# ML estimates (not calculations)

With ML-r2SCAN+rVV10 with HSE06 band edges, we obtain for V(110) bonded to rutile-structured SiO2(100) an electron barrier height of 3.04 eV.
Calculations on RuAl(110) bonded to SrO-terminated SrTiO3(001) with ML-r2SCAN+rVV10 with HSE06 band edges yield an electron barrier height of 0.70 eV.
Calculations on Sc(0001) bonded to KBr(001) with ML-r2SCAN+rVV10 with HSE06 band edges yield an electron barrier height of 0.80 eV.
Calculations on Ta(110) bonded to KTaO3(110) with ML-r2SCAN+rVV10 with HSE06 band edges yield an electron barrier height of -0.37 eV.
Calculations on Au(001) on GaPO4(01−12) (berlinite structure) with ML-r2SCAN+rVV10 with HSE06 band edges yield an electron barrier height of 2.75 eV.
With ML-r2SCAN+rVV10 with HSE06 band edges, we obtain for V(110) bonded to MgCO3(10−14) an electron barrier height of 2.18 eV.
With ML-r2SCAN+rVV10 with HSE06 band edges, we obtain for Co(0001) bonded to MgTiO3(0001) an electron barrier height of 2.14 eV.
With ML-r2SCAN+rVV10 with HSE06 band edges, we obtain for Cu3Au(111) bonded to LiF(001) an electron barrier height of 6.42 eV.
Calculations on Ga(010) bonded to corundum-structured In2O3(0001) with ML-r2SCAN+rVV10 with HSE06 band edges yield an electron barrier height of -0.58 eV.
Calculations on NiAl(110) bonded to YF3(111) with ML-r2SCAN+rVV10 with HSE06 band edges yield an electron barrier height of 3.73 eV.
With ML-r2SCAN+rVV10 with HSE06 band edges, we obtain for Pt(111) on CeO2(111) (fluorite structure) an electron barrier height of 0.97 eV.
Calculations on Re(0001) on Nb2O5(100) (B-type pentoxide structure) with ML-r2SCAN+rVV10 with HSE06 band edges yield an electron barrier height of 0.67 eV.